Estimates, from a fitted model

Each compound, then its ML-estimated Debye temperature [kelvin]
Ba7In3O2 | 163
Ba3YZn6Sb7 | 226
Hf2SnCu | 258
EuIr | 170
La2TaAl2Rh2W | 230
BeIn2 | 242
Li3Ni2 | 349
ScPd2Si2 | 343
V4SiCo | 556
Cs2Te3Ge | 109
Fe5Co2Pt2O12 | 436
Sc2GeRuAu4 | 203
Pr2MgS4 | 291
Sr0.15Ce0.85PtIn [P-62m, no. 189] | 203
HoBrO | 234
TiBe22 | 1148
Pb0.69Bi0.31 | 104
K2Fe3As3 | 243
CaZrNi3N2 | 428
In1.01Co0.4703Fe0.0248Cu0.495 | 272
Sb0.3Er0.7 [P63/mmc] | 221
NiFe4Al8 [I4/mmm, no. 139] | 554
SiPPt | 427
MnNb2Se4 | 243
LaAu3B | 186
SrNiB4 | 668
ZrBPd3 | 292
CrAs2 | 431
LiMnP | 406
TiAs2 | 442
NaCu3Re4O12 | 447
SbAu2 | 166